Machine-learning estimates, not calculations

We ran surrogate HSE06 on the nearest-neighbour pair of Cl on the C sublattice and the B_C substitutional defect in zinc-blende SiC (remark: shallow levels aren't counted) and found that its transition level above valence band (+1/0) is 2.07 eV.
When a complex of Fe in place of one Hf atom and Te in place of one O atom in monoclinic HfO2 is calculated with ML-predicted HSE06, the binding energy with the Fermi level at the conduction band's bottom is 0.88 eV.
When a complex of substitutional C on the N site and substitutional Na on the B site at nearest-neighbour separation in cubic BN is calculated with ML-predicted HSE06, the binding energy of the -1 complex is 1.4 eV.
We ran ML-HSE06 on the Li interstitial paired with the vanadium interstitial in α-quartz O2Si (space group P3221) (remark: shallow levels aren't counted) and found that its ε(3+/2+) − Ev is 2.6 eV.
We ran estimated r2SCAN on migration of interstitial Zn in AlAs (space group F-43m) (zinc-blende, charge +2) and found that its energy barrier for diffusion (excluding formation) is 0.55 eV.
We ran ML-predicted HSE06 on an interstitial F atom immediately neighbouring a single S atom replacing O in monoclinic ZrO2 (space group P21/c) and found that its association energy for S_O(0) + F_i(-1) → S_O–F_i(-1) is 0.49 eV.
We ran ML-predicted HSE06 on interstitial Mn next to a N_i interstitial in diamond cubic Si (space group Fd-3m) and found that its binding energy (attraction positive) for Mn_i(+1) + N_i(0) → Mn_i–N_i(+1) is 2.12 eV.
We ran estimated HSE06 on a complex of one S atom in place of a host O atom and a single O interstitial at nearest-neighbour separation in β-Ga2O3 (remark: shallow levels aren't counted) and found that its ε(+4/+2) above the valence band maximum is 1.24 eV.
We ran ML-estimated HSE06 on K occupying one La site paired with the N_O substitutional defect at nearest-neighbour distance in hexagonal La2O3 and found that its binding energy (positive if they attract) (K_La(-2) + N_O(-1) → K_La–N_O(-3)) is -0.44 eV.
We ran ML-estimated HSE06 on a nearest-neighbor pair of magnesium on the silicon site and calcium in place of one silicon atom in β-Si3N4 (space group P63/m) and found that its complex binding energy with E_F at the valence band's top is 1.83 eV.
When interstitial Ti diffusion in Ge (space group Fd-3m) (diamond-cubic, charge 0) is calculated with ML-predicted r2SCAN, the rate-limiting migration barrier is 1.1 eV.
When a C_P substitution paired with substitutional Cu on the In sublattice in zinc-blende InP is calculated with ML-predicted HSE06, the binding energy evaluated at the valence band's top is 0.56 eV.